Machine-learning estimates, not calculations

Calculations on C-site Al adjacent to C-site F in 4H-SiC with ML-HSE06 hybrid DFT yield a binding energy (positive if they attract) (Al_C(0) + F_C(+1) → Al_C–F_C(+1)) of 1.88 eV.
With surrogate HSE06 hybrid DFT, we obtain for W on Hf's site next to W on Hf's site in monoclinic HfO2 (P21/c) a binding energy (positive if they attract) (W_Hf(0) + W_Hf(0) → W_Hf–W_Hf(0)) of 0.17 eV.